Q: What does ML-r2SCAN with HSE06's shift give for glassy ScYON (35.8 at.% Sc, 7.3 at.% Y, 40.9 at.% O and 15.9 at.% N) (remark: a learned potential made the glass; this method failed a lab check)?
A: The predicted Tauc bandgap Eg is 3.59 eV.

Task: estimate the ML-r2SCAN with HSE06's shift result for glassy AlZrBON (19.5 at.% Al, 10.6 at.% Zr, 10.6 at.% B, 45 at.% O and 14.2 at.% N) (remark: a learned potential made the glass; this method failed a lab check).
Answer: predicted Tauc bandgap Eg 4.21 eV

Q: What does ML-r2SCAN with HSE06's shift give for glassy LaTaON (26.9 at.% La, 12.7 at.% Ta, 37.5 at.% O and 23 at.% N) (remark: a learned potential made the glass; this method failed a lab check)?
A: The predicted Tauc bandgap Eg is 3.39 eV.

Task: estimate the ML-r2SCAN with HSE06's shift result for amorphous Sr60Pb32Hf8 oxide (remark: a learned potential made the glass; this method failed a lab check).
Answer: predicted Tauc bandgap Eg 2.87 eV

Q: What does ML-r2SCAN with HSE06's shift give for glassy WGaON (21.5 at.% W, 11.6 at.% Ga, 36.8 at.% O and 30.1 at.% N) (remark: a learned potential made the glass; this method failed a lab check)?
A: The predicted Tauc bandgap Eg is 3.11 eV.

Q: What does ML-r2SCAN with HSE06's shift give for glassy boron tungsten sodium oxide (B0.48W0.28Na0.24O1.68) (remark: a learned potential made the glass; this method failed a lab check)?
A: The predicted Tauc bandgap Eg is 4.61 eV.

Task: estimate the ML-r2SCAN with HSE06's shift result for glassy tantalum zinc oxide (Ta0.55Zn0.45O1.825) (remark: a learned potential made the glass; this method failed a lab check).
Answer: predicted Tauc bandgap Eg 4.67 eV

Task: estimate the ML-r2SCAN with HSE06's shift result for glassy silicon zirconium aluminum oxide (Si0.59Zr0.33Al0.08O1.96) (remark: a learned potential made the glass; this method failed a lab check).
Answer: predicted Tauc bandgap Eg 5.78 eV

Task: estimate the ML-r2SCAN with HSE06's shift result for amorphous Si23S18Se48Te11 (remark: a learned potential made the glass; this method failed a lab check).
Answer: predicted Tauc bandgap Eg 1.60 eV

Q: What does ML-r2SCAN with HSE06's shift give for glassy Se-As-Si-Ge (15 at.% As, 5 at.% Si and 4 at.% Ge, balance Se) (remark: a learned potential made the glass; this method failed a lab check)?
A: The predicted Tauc bandgap Eg is 1.63 eV.

Task: estimate the ML-r2SCAN with HSE06's shift result for glassy Al-Sr-O (cation ratio Al:Sr = 96:4) (remark: a learned potential made the glass; this method failed a lab check).
Answer: predicted Tauc bandgap Eg 5.50 eV

Q: What does ML-r2SCAN with HSE06's shift give for amorphous Ge31Sb13Te56 (remark: a learned potential made the glass; this method failed a lab check)?
A: The predicted Tauc bandgap Eg is 0.48 eV.

Task: estimate the ML-r2SCAN with HSE06's shift result for glassy La-Si-O (cation ratio La:Si = 93:7) (remark: a learned potential made the glass; this method failed a lab check).
Answer: predicted Tauc bandgap Eg 4.98 eV

Q: What does ML-r2SCAN with HSE06's shift give for glassy tantalum hafnium gallium titanium oxide (Ta0.65Hf0.15Ga0.11Ti0.09O2.27) (remark: a learned potential made the glass; this method failed a lab check)?
A: The predicted Tauc bandgap Eg is 4.57 eV.

Task: estimate the ML-r2SCAN with HSE06's shift result for glassy aluminum hafnium germanium oxide (Al0.55Hf0.34Ge0.11O1.725) (remark: a learned potential made the glass; this method failed a lab check).
Answer: predicted Tauc bandgap Eg 5.53 eV

Task: estimate the ML-r2SCAN with HSE06's shift result for glassy tantalum bismuth titanium oxide (Ta0.61Bi0.32Ti0.07O2.145) (remark: a learned potential made the glass; this method failed a lab check).
Answer: predicted Tauc bandgap Eg 4.17 eV